crystal  space group  system  theory  result
hexagonal BiAuSr  P-6m2  -  ML-r2SCAN+rVV10  atomisation energy per atom 3.6 eV/atom
monoclinic Al3TlO5  C2/c  substitutional As impurity at the O site (AsO)  ML-r2SCAN, against HSE06's band edges  distance of the deepest charge transition level from the closer band edge 2.0 eV
trigonal Hf3CSbLu  P-3m1  -  ML-DFT (r2SCAN)  absorption cross section per unit volume of a small sphere in water from 700 to 1350 nm 5.6 μm²/μm³
Rh5Mn4Pt  P4/mmm  -  ML-DFT (r2SCAN)  intensity reflection coefficient at 550 nm 59 %